Machine-learning estimates for materials that may not exist (not calculations).

With ML-DFT-r2SCAN, we obtain for a neutral Nb vacancy defect in Mg$_4$Nb$_2$O$_9$ (P6$_3$/m, hexagonal) (Nb-rich conditions) an energy of formation of 14.90 eV.
With ML-r2SCAN+rVV10, we obtain for cubic TiN (100) on cubic Ba$_2$MgWO$_6$ (100), coincidence cell 3 (remark: this method failed a lab check) a work per unit area to separate the interface into two free surfaces of 2.22 J/m2.
With ML-HSEsol, we obtain for MgCd3Ge4P8 (P1) (remark: without LO-TO splitting) a top zone-centre optical mode of 409 cm^-1.
Calculations on a neutral C vacancy in Ba6BC3 (P21/m) (C-rich) with ML-DFT-r2SCAN yield an energy of formation of 1.09 eV.